Learned estimates of DFT results for materials that may not exist:

Calculations on a N$_{O}$ center in monoclinic BaPb$_{4}$Zr$_{5}$O$_{15}$ (space group No. 8) with ML-HSE06 (remark: further charges may be stable) yield a transition level above valence band (+1/0) of 0.95 eV.

With ML-r²SCAN+rVV10 with HSE06 band edges, we obtain for an O$_{Sb}$ center in monoclinic Na$_{2}$TiSb$_{2}$S$_{6}$ (space group No. 12) (remark: further charges may be stable) a transition level above valence band (+1/0) of 0.18 eV.

With ML-r²SCAN with HSE06 band edges, we obtain for a Vac$_{O}$ center in orthorhombic Ga$_{4}$CO$_{4}$ (space group No. 36) (remark: further charges may be stable) a transition level above valence band (+1/0) of 1.77 eV.

Calculations on a Vac$_{Mn}$ center in trigonal Mn$_{2}$GeO$_{6}$ (space group No. 162) with ML-HSE06 (remark: further charges may be stable) yield a transition level above valence band (+1/0) of 1.20 eV.